A machine-learned model estimated all of the following values to approximate the stated functional; they are not calculations or measurements. Some random noise has been added.

The relaxed adhesion energy (work per area to split the interface, minimized over which surface keeps the impurity) that ML-r2SCAN+rVV10 assigns to the CuAu(101)/4H-type SiC(11-20) junction incorporating N impurities at 1.1e15 cm⁻² (remark: this method failed its lab check) is about 1.0 J/m².
In the case of alpha-FeSi2 (tetragonal) on Ge(001) with Bi at a site normally held by Ge at the interface (remark: an idealized interface), the segregation energy (negative when the best interface site is more stable than a site inside the semiconductor) from ML-r2SCAN is -1.8 eV.
The ML-r2SCAN value of the relaxed adhesion energy (work per area to split the interface, minimized over which surface keeps the impurity) for calcium hexaboride-type LaB6(111) coated with Pb(001), with 1.3e15 Mn atoms per square centimetre at the boundary (remark: not checked against measurements) is 2.1 J/m2.
The value we adopt for the ML-HSE06 stepwise interstitial binding energy of the W interstitial held at the BV cluster in silicon (remark: all defects neutral) is 4.1 eV.
Modelling Ir(111) on Al-ended 312 MAX-type Ti3AlC2(0001) with 0.44 ML of B between them (remark: not checked against measurements) with ML-r2SCAN, one finds that the separation energy per unit area (after relaxation, impurity kept on the side that minimizes the energy) is 3.8 J/m2.
